| compound | functional | remark | ΔE_f [eV/atom] |
|---|---|---|---|
| glassy SnGeInGaOx (Sn:Ge:In:Ga = 54:24:12:10) | ML-r2SCAN+rVV10 | a learned potential made the glass | -1.7 |
| glassy TaAs (atomic ratio Ta:As = 50:50) | ML-r2SCAN+rVV10 | a learned potential made the glass | -0.4 |
| amorphous In43Hf38Si19 oxide | ML-r2SCAN+rVV10 | a learned potential made the glass | -2.8 |
| glassy Si-Mg-O-N (cation ratio Si:Mg = 94:6, N/(N+O) = 0.59) | ML-r2SCAN+rVV10 | a learned potential made the glass | -1.8 |
| glassy Ti–Sb–Te–Se (26 at.% Ti, 20 at.% Sb, 35 at.% Te and 19 at.% Se) | ML-r2SCAN+rVV10 | a learned potential made the glass | -0.4 |
| glassy K-B-O-N (cation ratio K:B = 79:21, N/(N+O) = 0.24) | ML-r2SCAN+rVV10 | a learned potential made the glass | -1.6 |
| melt-quenched amorphous Cu–Ta–Zr (68 at.% Cu, 21 at.% Ta and 11 at.% Zr) | ML-r2SCAN | a learned potential made the glass | 0.1 |
| glassy tantalum phosphorus oxide (Ta₀.₇₂P₀.₂₈O₂.₅) | ML-r2SCAN+rVV10 | a learned potential made the glass | -2.8 |
| glassy Si–Te–Se (33 at.% Si, 46 at.% Te and 21 at.% Se) | ML-r2SCAN+rVV10 | a learned potential made the glass | -0.1 |
| melt-quenched amorphous Co–Ni–Al (55 at.% Co, 32 at.% Ni and 13 at.% Al) | ML-r2SCAN | a learned potential made the glass | 0.0 |
| amorphous Si72Al20Ge8 oxide | ML-r2SCAN+rVV10 | a learned potential made the glass | -2.9 |
| glassy Si–As–Se (33 at.% Si, 23 at.% As and 44 at.% Se) | ML-r2SCAN+rVV10 | a learned potential made the glass | -0.2 |
| melt-quenched amorphous Co–Cr–Si–B (75 at.% Co, 12 at.% Cr, 3 at.% Si and 10 at.% B) | ML-r2SCAN | a learned potential made the glass | 0.1 |
| amorphous Al52Ta27Nb21 oxide | ML-r2SCAN+rVV10 | a learned potential made the glass | -3.1 |
| amorphous Si68Al28Y4 oxynitride with 58% N | ML-r2SCAN+rVV10 | a learned potential made the glass | -1.9 |
| glassy scandium lanthanum oxide (Sc₀.₇₅La₀.₂₅O₁.₅) | ML-r2SCAN+rVV10 | a learned potential made the glass | -3.8 |
| melt-quenched amorphous Fe–Nb–Co (78 at.% Fe, 12 at.% Nb and 10 at.% Co) | ML-r2SCAN | a learned potential made the glass | 0.1 |
| amorphous Ca73Y23Ti4 | ML-r2SCAN | a learned potential made the glass | 0.1 |
| glassy AlBSiOx (Al:B:Si = 58:30:12) | ML-r2SCAN+rVV10 | a learned potential made the glass | -3.0 |
| glassy SnScTeOx (Sn:Sc:Te = 67:20:13) | ML-r2SCAN+rVV10 | a learned potential made the glass | -2.1 |
| glassy SiTaLaOx (Si:Ta:La = 56:34:10) | ML-r2SCAN+rVV10 | a learned potential made the glass | -3.1 |
| glassy TiTaOx (Ti:Ta = 63:37) | ML-r2SCAN+rVV10 | a learned potential made the glass | -3.2 |
| amorphous Ni38Hf32La30 oxide | ML-r2SCAN+rVV10 | a learned potential made the glass | -3.2 |
| glassy P–Te–S (33 at.% P, 21 at.% Te and 46 at.% S) | ML-r2SCAN+rVV10 | a learned potential made the glass | 0.0 |